| compound | symmetry | method | average imaginary part of the interband relative permittivity (800–2500 nm) |
|---|---|---|---|
| NiCu₂Au | I4/mmm | ML-DFT (r2SCAN) | 31.8 |